ML estimates for known or invented materials:

Formula	Method	Remark	Result
PbTiO3/SrSn0.75Ti0.25O3 heterojunction (substrate: BaHf0.25Ti0.75O3(001))	an ML model of a dielectric-dependent hybrid + spin-orbit coupling	this method failed a lab check	valence band discontinuity ΔEv (positive if higher in PbTiO3) 1.52 eV
silicon aluminum oxynitride glass (Si0.69Al0.31O0.942N0.602)	ML-r2SCAN	a learned potential made the glass	estimated band gap including tail states 3.63 eV